crystal, functional, remark, barrier height Φ_Bn [eV]
NbC (100)/1L-ZrNCl contact, ML-r2SCAN+rVV10 with HSE06 band edges, this method failed a lab check, 0.1
monolayer BiOCl on Nb(110), ML-r2SCAN+rVV10 with HSE06 band edges, this method failed a lab check, -0.4
monolayer ZrNCl on In(001), ML-r2SCAN+rVV10 with HSE06 band edges, this method failed a lab check, 0.2
Td-MoTe₂/1L-α-In₂Se₃ (tetrahedral In down) contact, ML-r2SCAN+rVV10 with HSE06 band edges, this method failed a lab check, 0.8
1T-TaS₂/1L-WSi₂N₄ contact, ML-r2SCAN+rVV10 with HSE06 band edges, this method failed a lab check, 2.2
Al (100)/1L-MoSSe (S side down) contact, ML-r2SCAN+rVV10 with HSE06 band edges, this method failed a lab check, 0.4
Ni (110)/1L-Sb₂Te₃ contact, ML-r2SCAN+rVV10 with HSE06 band edges, this method failed a lab check, -0.2
monolayer GaS on HfTe2, ML-r2SCAN+rVV10 with HSE06 band edges, this method failed a lab check, 1.3
monolayer PdS2 on Sb(0001), ML-r2SCAN+rVV10 with HSE06 band edges, this method failed a lab check, 0.5
Ti (0001)/1L-PtTe₂ contact, ML-r2SCAN+rVV10 with HSE06 band edges, this method failed a lab check, 1.1
monolayer antimonene on TiC(100), ML-r2SCAN+rVV10 with HSE06 band edges, this method failed a lab check, 0.9
monolayer HfSe2 on Mg(0001), ML-r2SCAN+rVV10 with HSE06 band edges, this method failed a lab check, 0.2
PtTe₂/1L-h-BN contact, ML-r2SCAN+rVV10 with HSE06 band edges, this method failed a lab check, 3.2
monolayer arsenene on NbN(100), ML-r2SCAN+rVV10 with HSE06 band edges, this method failed a lab check, 0.3
Al (110)/1L-PtS₂ contact, ML-r2SCAN+rVV10 with HSE06 band edges, this method failed a lab check, 1.0
Sb (01-12)/1L-PdSe₂ contact, ML-r2SCAN+rVV10 with HSE06 band edges, this method failed a lab check, 0.7
NiAl (110)/1L-PtS₂ contact, ML-r2SCAN+rVV10 with HSE06 band edges, this method failed a lab check, 1.2
Sn (101)/1L-Bi₂Te₃ contact, ML-r2SCAN+rVV10 with HSE06 band edges, this method failed a lab check, -0.7
Co (0001)/1L-Bi₂Te₃ contact, ML-r2SCAN+rVV10 with HSE06 band edges, this method failed a lab check, -0.8
Cu₃Au (111)/1L-ZrSe₂ contact, ML-r2SCAN+rVV10 with HSE06 band edges, this method failed a lab check, 0.2
Ti₃C₂Cl₂/1L-MoS₂ contact, ML-r2SCAN+rVV10 with HSE06 band edges, this method failed a lab check, 0.5
monolayer ZrNCl on NbS2, ML-r2SCAN+rVV10 with HSE06 band edges, this method failed a lab check, 1.7
monolayer GaSe on TiSe2, ML-r2SCAN+rVV10 with HSE06 band edges, this method failed a lab check, 2.0
Cr (110)/1L-GaS contact, ML-r2SCAN+rVV10 with HSE06 band edges, this method failed a lab check, 0.9